The numbers that follow are not calculations or measurements: all are machine-learned estimates of what the specified method would give. Some random noise has been added.

The value we adopt for the surrogate r2SCAN segregation energy (dopant energy at the best interface site minus that inside the semiconductor) of an interface between BaSi (relaxed from COD 2311051) and Ge(111) containing substitutional Te on the Ge site (remark: an idealized interface) is about -4.0 eV.
The entry for a film of Cd(0001) on Al2O3(100) (β-gallia structure) with O at a coverage of 2/3 ML at the interface (remark: this method failed a lab check: a work of adhesion's change between two substrates) records the surrogate r2SCAN+rVV10 relaxed separation energy per unit area as 0.6 J/m².
The short answer is that the surrogate HSE06 complex binding energy (sum of the two neutral formation energies minus that of the neutral pair) for the first-neighbour pair formed by one B atom in place of a host Ge atom and the Co_i defect in Ge is 1.4 eV.
This section concerns SiGe with a single C atom replacing Ge sitting right next to Zn at an interstitial site, whose defect-pair binding energy (all species neutral, positive for attraction) in surrogate HSE06 is about 0.6 eV.
The surrogate r2SCAN value of the bulk-to-interface segregation energy for the Al interstitial at the interface of Ir2Si (Co2Si type) on Si(111) (remark: an idealized interface) is -3.8 eV.
Based on surrogate HSE06, the neutral-state binding energy for the first-neighbour pair formed by the In_Ge substitutional defect and a single O interstitial in SiGe (F-43m) is estimated at 0.2 eV.
When a pair of adjacent defects in zinc-blende AlAs comprising interstitial Hf and Mn at an interstitial site is treated with surrogate HSE06, the association energy (energy released on pairing, with all species neutral) is about 1.26 eV.
In surrogate r2SCAN, the best-site segregation energy associated with the Cr interstitial placed at the Pt2Si-on-Si(111) interface (remark: an idealized interface) is -1.9 eV.
The surrogate HSE06 result for the pair binding energy of the first-neighbour pair formed by one Li atom in an interstitial position and the H_i defect in SiGe (F-43m) (remark: all defects neutral) is 0.8 eV.
